Task: estimate the ML-DFT (r2SCAN) result for Zr₁₂ZnIn₃ (P4/mmm).
Answer: plasma frequency ωp 3.04 eV

Task: estimate the ML-DFT (r2SCAN) result for Na and Ta on each other's sites in NaTa₃O₈ (C2/c) (charge: 0).
Answer: formation energy of a close antisite pair 3.28 eV